Estimates for ideal, clean interfaces

molybdenum monocarbide (10-11)/Bi4Se3(0001) junction by estimated r2SCAN+rVV10 -> W_sep 1.44 J/m2
rubidium chloride (100)/chromium nitride (100) junction by estimated r2SCAN+rVV10 -> W_sep 0.45 J/m2